Estimates from a network trained on simulations for real and hypothetical materials (not first-principles results):

Q: What does ML-r²SCAN+rVV10 with HSE06 band edges give for R-3m Y2C(0001) on Fm-3m LiCl(100), fit 2 (remark: this method failed a lab check)?
A: The Schottky barrier height for electrons is 2.16 eV.

Task: estimate the ML-r2SCAN meta-GGA result for non-crystalline Si0.47Mg0.35Y0.12Sc0.06O1.36N0.13 (remark: a learned potential made the glass).
Answer: estimated bandgap with tail states 3.82 eV